{"compound": "rhombohedral Sc3AsO6", "space_group": "R-3, rhombohedral", "system": "temperature: 300", "method": "ML-r²SCAN", "isotopically pure average lattice thermal conductivity at 300 K (r2SCAN, BTE) [W/m·K]": 5.9}
{"compound": "rhombohedral YAgO2", "space_group": "R-3m, rhombohedral", "method": "ML-r²SCAN", "isotopically pure average lattice thermal conductivity at 300 K (r2SCAN, BTE) [W/m·K]": 15.2}
{"compound": "trigonal Ga6GeAs4Se5", "space_group": "P-3, trigonal", "method": "ML-r2SCAN+rVV10", "isotopically pure average lattice thermal conductivity at 300 K (r2SCAN, BTE) [W/m·K]": 7.2}
{"compound": "monoclinic HfTe2S", "space_group": "P2_1/m, monoclinic", "system": "temperature: 300", "method": "ML-r2SCAN+rVV10", "isotopically pure average lattice thermal conductivity at 300 K (r2SCAN, BTE) [W/m·K]": 2.56}